A fitted model's guesses for known or invented materials (not first-principles results):

With ML-r²SCAN+rVV10, we obtain for the neutral V(Ga) defect in monoclinic GaBi3Te6 (C2/m, #12) (Ga-rich regime) a formation energy before relaxation of 2.3 eV. Calculations on orthorhombic RuNiP2 (Pmn2_1, #31) with ML-r2SCAN yield an imaginary dielectric function ε_2 (interband only) at 1 eV of 26.